Output of a DFT surrogate for known or invented materials (not calculations):

We ran ML-r²SCAN+rVV10 with HSE06 band edges on the Cu(111) (Fm-3m)/CaCO<sub>3</sub>(10-14) (R-3c) interface (remark: this method failed a lab check) and found that its φ<sub>Bn</sub> is 3.52 eV.
When P-3m1 TiSe2(0001) on Pca21 HfO2(110) is calculated with ML-r²SCAN+rVV10 with HSE06 band edges (remark: this method failed a lab check), the φ<sub>Bn</sub> is 4.38 eV.
When the YGe(010) (Cmcm)/CuAlO<sub>2</sub>(01-12) (R-3m) interface is calculated with ML-r²SCAN+rVV10 with HSE06 band edges (remark: this method failed a lab check), the φ<sub>Bn</sub> is 0.93 eV.
We ran ML-r²SCAN+rVV10 with HSE06 band edges on the YB<sub>12</sub>(110) (Fm-3m)/GaAs(111)B (F-43m) interface, fit 2 (remark: this method failed a lab check) and found that its φ<sub>Bn</sub> is 0.82 eV.
When the ScS(100) (Fm-3m)/MoSe<sub>2</sub>(0001) (P6<sub>3</sub>/mmc) interface is calculated with ML-r²SCAN+rVV10 with HSE06 band edges (remark: this method failed a lab check), the φ<sub>Bn</sub> is 0.31 eV.
We ran ML-r²SCAN+rVV10 with HSE06 band edges on the Sr(10-10) (P6<sub>3</sub>/mmc)/B<sub>4</sub>C(010) (Cm) interface (remark: this method failed a lab check) and found that its φ<sub>Bn</sub> is 2.17 eV.
When P63/mmc Hf(10-10) on P-4m2 InGaP2(100) [zincblende (110)] is calculated with ML-r²SCAN+rVV10 with HSE06 band edges (remark: this method failed a lab check), the φ<sub>Bn</sub> is 0.81 eV.
We ran ML-r²SCAN+rVV10 with HSE06 band edges on the TiSi<sub>2</sub>(001) (Cmcm)/PtGeSe(010) (Pca2<sub>1</sub>) interface (remark: this method failed a lab check) and found that its φ<sub>Bn</sub> is 0.16 eV.
When the YIr<sub>2</sub>(111) (Fd-3m)/BiFeO<sub>3</sub>(11-20) (R3c) interface is calculated with ML-r²SCAN+rVV10 with HSE06 band edges (remark: this method failed a lab check), the φ<sub>Bn</sub> is 1.14 eV.
We ran ML-r²SCAN+rVV10 with HSE06 band edges on the Co<sub>2</sub>B(110) (I4/mcm)/ScAl<sub>3</sub>N<sub>4</sub>(010) (Cm) [wurtzite (11-20)] interface (remark: this method failed a lab check) and found that its φ<sub>Bn</sub> is 2.45 eV.
When the Y<sub>2</sub>BiO<sub>2</sub>(103) (I4/mmm)/NdS<sub>2</sub>(100) (P2<sub>1</sub>/c) interface is calculated with ML-r²SCAN+rVV10 with HSE06 band edges (remark: this method failed a lab check; 4f levels left out), the φ<sub>Bn</sub> is -0.32 eV.
We ran ML-r²SCAN+rVV10 with HSE06 band edges on P6/mmm LaCu2(10-11) on P-3m1 HfS2(0001) (remark: this method failed a lab check) and found that its φ<sub>Bn</sub> is 0.24 eV.
We ran ML-r²SCAN+rVV10 with HSE06 band edges on Pmmn Ag3Sn(100) on P-3m1 CaZn2P2(0001) (remark: this method failed a lab check) and found that its φ<sub>Bn</sub> is 1.05 eV.
When the Au(111) (Fm-3m)/Ca<sub>3</sub>Ti<sub>2</sub>O<sub>7</sub>(100) (Cmc2<sub>1</sub>) interface is calculated with ML-r²SCAN+rVV10 with HSE06 band edges (remark: this method failed a lab check), the φ<sub>Bn</sub> is 1.84 eV.
When Fm-3m ThN(100) on I4mm BaSrTi2O6(110) [perovskite (100)] is calculated with ML-r²SCAN+rVV10 with HSE06 band edges (remark: this method failed a lab check), the φ<sub>Bn</sub> is 0.10 eV.
We ran ML-r²SCAN+rVV10 with HSE06 band edges on Fm-3m Cu(111) on I41/a BaWO4(001) (remark: this method failed a lab check) and found that its φ<sub>Bn</sub> is 1.80 eV.
When the Ir(111) (Fm-3m)/BN(0001) (P6<sub>3</sub>/mmc) interface is calculated with ML-r²SCAN+rVV10 with HSE06 band edges (remark: this method failed a lab check), the φ<sub>Bn</sub> is 3.63 eV.
We ran ML-r²SCAN+rVV10 with HSE06 band edges on C2/m NbSb2(001) on P21/c BaO2H2(011) (remark: this method failed a lab check) and found that its φ<sub>Bn</sub> is 1.81 eV.
We ran ML-r²SCAN+rVV10 with HSE06 band edges on the Th(100) (Fm-3m)/La<sub>2</sub>SiO<sub>5</sub>(010) (P2<sub>1</sub>/c) interface (remark: this method failed a lab check) and found that its φ<sub>Bn</sub> is 1.42 eV.
When the InTe(111) (Fm-3m)/CaF<sub>2</sub>(111) (Fm-3m) interface is calculated with ML-r²SCAN+rVV10 with HSE06 band edges (remark: this method failed a lab check), the φ<sub>Bn</sub> is 3.61 eV.
We ran ML-r²SCAN+rVV10 with HSE06 band edges on Pnma SrRuO3(100) on Pnma YF3(010) (remark: this method failed a lab check) and found that its φ<sub>Bn</sub> is 4.29 eV.
When the LaZn<sub>5</sub>(10-10) (P6/mmm)/TiO<sub>2</sub>(100) (P4<sub>2</sub>/mnm) interface is calculated with ML-r²SCAN+rVV10 with HSE06 band edges (remark: this method failed a lab check), the φ<sub>Bn</sub> is 0.43 eV.
When the Ti<sub>2</sub>O(0001) (P-3m1)/Te(10-10) (P3<sub>1</sub>21) interface is calculated with ML-r²SCAN+rVV10 with HSE06 band edges (remark: this method failed a lab check), the φ<sub>Bn</sub> is 0.36 eV.
When Pm-3m TbMg(100) on C2/c SrGa4O7(001) is calculated with ML-r²SCAN+rVV10 with HSE06 band edges (remark: this method failed a lab check; 4f levels left out), the φ<sub>Bn</sub> is 0.11 eV.